C18H42N4O4 (space group P-1), chlorine replacing oxygen (Cl_O), in the growth that favours it most / ML-r2SCAN with HSE06 band edges (remark: further charges may be stable) / formation energy ΔEf with the Fermi level at the center of the bandgap: 2.10 eV
CsCeCdSe3 (space group Cmcm), selenium vacancy (V_Se), in the growth that favours it most / ML-r2SCAN with HSE06 band edges (remark: further charges may be stable) / formation energy ΔEf with the Fermi level at the center of the bandgap: 1.56 eV
CdBe2Se3 (space group Fdd2), Ag on Cd's site / an ML model of the study of a defect (r2SCAN, against HSE06's band edges, with one trapped carrier's self-interaction removed) (remark: further charges may be stable) / formation energy of the defect with the Fermi level at mid-gap, under growth conditions that favour it: -0.27 eV
GaAlSb2 (space group P-4m2), interstitial Si, in the growth that favours it most / ML-r2SCAN+rVV10 with HSE06 band edges (remark: further charges may be stable) / formation energy ΔEf with the Fermi level at the center of the bandgap: 2.87 eV